Compound & Symmetry & Functional & Remark & Result \\
\hline
Cs4VSe4 & P42/nmc & ML-GW (G0W0@r2SCAN) & - & predicted band gap 1.64 eV \\
amorphous Ta71B19Si10 oxide & - & ML-r2SCAN+rVV10 & a learned potential made the glass & formation energy -2.92 eV/atom \\
monoclinic Bi2NiS4 & C2/m & ML-r2SCAN+rVV10 & - & predicted band gap 0.89 eV \\
tetragonal MgBeGe2P4 & I-4 & ML-G0W0 with spin-orbit coupling & - & predicted band gap 1.95 eV \\